## LaBi7Sc8O24 (#146)
ML-r²SCAN shifted to the HSE06 gap results
efficiency of an ideal solar cell 0.5 μm thick by direct absorption: 0.0 %